## monoclinic Na₃Mg₄(N₃)₃F₈ (space group #12)
ML-r2SCANh results
electronic permittivity: 2.02